Approximate values from a learned model

rhombohedral YOF (0001) with a tetragonal RbAgO (100) overlayer, coincidence cell 2 by ML-r2SCAN+rVV10 with HSE06 band edges => barrier height for holes going from the film to the substrate 2.5 eV
cubic GaP (110) with a rhombohedral Al₂O₃ (0001) overlayer by ML-r2SCAN+rVV10 with HSE06 band edges => barrier height for holes going from the film to the substrate -2.6 eV
tetragonal NbBO₄ (100) with a trigonal MgCl₂ (0001) overlayer by ML-r2SCAN+rVV10 with HSE06 band edges => barrier height for holes going from the film to the substrate 0.1 eV
Fm-3m PbS(100) on P-3m1 CaZn2P2(0001) by ML-r2SCAN+rVV10 with HSE06 band edges => barrier height for holes going from the film to the substrate -0.3 eV
R-3m MgCN2(01-12) on Pa-3 PtP2(110) by ML-r2SCAN+rVV10 with HSE06 band edges => barrier height for holes going from the film to the substrate -1.6 eV
YGaTe₃ (100) (Pnma) with a cubic KF (100) overlayer by ML-r2SCAN+rVV10 with HSE06 band edges => barrier height for holes going from the film to the substrate -3.8 eV
R-3m RbLaO2(10-14) on P21/c Pb2O3(100) by ML-r2SCAN+rVV10 with HSE06 band edges => barrier height for holes going from the film to the substrate 0.0 eV
trigonal MgI₂ (0001) with a cubic CaSe (100) overlayer by ML-r2SCAN+rVV10 with HSE06 band edges => barrier height for holes going from the film to the substrate 1.9 eV